Calculated results with some random noise added

crystal; symmetry; system; theory; remark; result
monoclinic gallium sesquioxide; -; S-on-O substitution neighboring an In-on-Ga substitution; approximate HSE06; -; E_bind for neutral pair from neutral constituents (> 0 is attractive) -0.17 eV
WSe2; P63/mmc; As migration by the interstitial mechanism, bulk 2H, charge 0, unpaired electrons: 1; approximate r²SCAN; -; E_mig within the (0 0 1) plane 0.89 eV
monoclinic ZrO2; P21/c; Y on Zr's site next to interstitial H; approximate HSE06; -; E_bind for Y_Zr⁻¹ + H_i⁺¹ -> (Y_Zr–H_i)⁰ (> 0 is attractive) 0.08 eV
monoclinic hafnium(IV) oxide; P21/c; Cu in an interstitial position neighboring an Al-on-Hf substitution; approximate HSE06; -; (+2/+1) level's depth below the conduction band minimum 4.86 eV
4H-SiC; P63mc; Al on Si's site next to a vacancy of C; approximate HSE06; -; E_bind for Al_Si⁻¹ + V_C⁰ -> (Al_Si–V_C)⁻¹ (> 0 is attractive) 0.95 eV
c-boron nitride; -; S-on-N substitution neighboring a S-on-N substitution; approximate HSE06; -; E_bind for S_N⁺¹ + S_N⁺¹ + 2 e⁻ -> (S_N–S_N)⁰ (> 0 is attractive) 0.45 eV
θ-aluminum(III) oxide; -; interstitial S diffusion, charge state -2; approximate r²SCAN; -; migration barrier E_m in the [0 1 0] direction 1.66 eV
HfSiO4; I41/amd; Al on Si's site next to a vacancy of O; approximate HSE06; -; E_bind for Al_Si⁻¹ + V_O⁻² -> (Al_Si–V_O)⁻³ (> 0 is attractive) -1.46 eV
elemental silicon-I; -; Si self-interstitial neighboring substitutional Pt; approximate HSE06; Pt_Si–Si_i(+1) has rearranged away from the named sites; E_bind for Pt_Si⁰ + Si_i⁺¹ -> (Pt_Si–Si_i)⁺¹ (> 0 is attractive) 2.71 eV
wurtzite aluminium nitride; -; Zn-on-Al substitution neighboring a C-on-N substitution; approximate HSE06; -; (0/-1) level relative to the valence band maximum 1.58 eV
alpha-quartz silicon(IV) oxide; -; K in an interstitial position neighboring a C-on-Si substitution; approximate HSE06; "the host may rearrange around C_Si–K_i(-1); the host may rearrange around K_i(-1)"; E_bind for C_Si⁰ + K_i⁻¹ -> (C_Si–K_i)⁻¹ (> 0 is attractive) 2.23 eV
zinc-blende gallium(III) antimonide; -; vacancy on the Ga sublattice neighboring a Te-on-Sb substitution; approximate HSE06; -; E_bind for Te_Sb⁺¹ + V_Ga⁻¹ -> (Te_Sb–V_Ga)⁰ (> 0 is attractive) 0.86 eV